Estimated by a model fitted to DFT

1. wurtzite AlN [P63mc], 1NN complex of the Be_Al substitutional defect with the La-on-Al substitution: ML-HSE06 (remark: shallow levels aren't counted) (+1/0) level measured from the valence band maximum 0.64 eV
2. B1 MgO, strontium atom occupying a magnesium site beside substitutional niobium on the magnesium sublattice: ML-estimated HSE06 (remark: shallow levels aren't counted) +3/+2 charge-state transition energy above the VBM 2.56 eV
3. 4H-SiC [P63mc], O at a site normally held by C as a nearest neighbour of F substituting for C: surrogate HSE06 (remark: shallow levels aren't counted) +2/+1 level relative to the VBM 1.56 eV
4. HfZrO4 [Pc], La-on-Zr substitution and the In-on-Hf substitution on neighbouring sites, an ordered alloy: surrogate HSE06 (remark: shallow levels aren't counted) 0/-2 charge-state transition energy above the VBM 1.2 eV
5. zinc-blende ZnS, one S atom in an interstitial position paired with one Cr atom in an interstitial position at nearest-neighbour distance: surrogate HSE06 (remark: shallow levels aren't counted) energy of the 0/-1 transition above the valence band top 3.19 eV
6. InGaZnO4 [P2/m], complex of substitutional In on the O sublattice and substitutional O on the Ga sublattice, an ordered alloy: estimated HSE06 (remark: shallow levels aren't counted) transition level above valence band (+1/0) 2.43 eV
7. α-GaN, one La atom in place of a host Ga atom directly beside the Cd_Ga substitutional defect: ML-predicted HSE06 (remark: shallow levels aren't counted) transition level above valence band (+1/0) 0.1 eV
8. alpha-Al2O3 [R-3c], one C atom in place of a host Al atom immediately neighbouring Ta at a site normally held by Al: ML-predicted HSE06 (remark: shallow levels aren't counted) position of the 0/-1 level above the VBM 5.18 eV
9. rutile SnO2 [P42/mnm], Sr-on-Sn substitution and the In-on-Sn substitution side by side: ML-HSE06 (remark: shallow levels aren't counted) transition level above valence band (+1/0) 0.4 eV
10. monoclinic ZrO2 [P21/c], Y_Zr substitutional defect and interstitial Cl on neighbouring sites: ML-predicted HSE06 (remark: shallow levels aren't counted) -1/-2 level, VBM-referenced 3.77 eV
11. diamond-cubic Ge, complex of a missing germanium atom and a sodium atom at an interstitial site: surrogate HSE06 (remark: shallow levels aren't counted) ε(0/-1) − E_V 0.08 eV
12. monoclinic HfO2, nearest-neighbor pair of yttrium in place of one hafnium atom and phosphorus at an oxygen site: ML-HSE06 (remark: shallow levels aren't counted) +1/0 level relative to the VBM 2.64 eV
13. β-Ga2O3, single Fe interstitial adjacent to a single P atom replacing O: ML-HSE06 (remark: shallow levels aren't counted) ε(+5/+3) above the valence band maximum 1.31 eV
14. zinc-blende AlAs [F-43m], nearest-neighbor pair of a Hf_Al substitution and chlorine substituting for arsenic: estimated HSE06 (remark: shallow levels aren't counted) (+3/+2) level measured from the valence band maximum 0.72 eV
15. quartz-type GeO2, F on O's site next to interstitial Cr: ML-HSE06 (remark: shallow levels aren't counted) thermodynamic 0/-1 level above the valence band 5.07 eV
16. anatase TiO2, Br on the O site next to C replacing an O atom: surrogate HSE06 (remark: shallow levels aren't counted) ε(+3/+2) referenced to the valence band edge 3.02 eV